Estimates, from a fitted model

# ML-estimated band gap [eV]; ML-estimated θ_D [K]; ML-estimated total thermal conductivity [W/(m K)]; ML-estimated bulk modulus [GPa]; ML-estimated formation enthalpy [eV/atom]
Ga2LiRbCs4F12 (space group R-3m) is 8.65 224 0.91 28.7 -3.11
K0.98Tl0.02SmGeSe4 is 2.16 179 0.88 23.4 -1.29
Ag3ScNb2O8 (space group C2/m) is 2.98 331 0.94 126 -2.19
LiSbPbS3 is 1.53 201 0.64 30.2 -0.67
AgSbP2O6 is 3.39 286 1.51 39.4 -1.82
BiOBr0.86F0.14 is 2.78 173 0.86 47.7 -1.28
BaAu0.9Bi0.1SF is 2.27 194 0.85 48.1 -2.15
KInS3 is 2.45 215 1.13 25.1 -0.88